# Predictions of a model fitted to DFT for known or invented materials (not calculations)

When Al₃Sc (111) on SnO₂ (110) (rutile structure) is calculated with ML-r²SCAN+rVV10, the interfacial distance is 1.3 Å.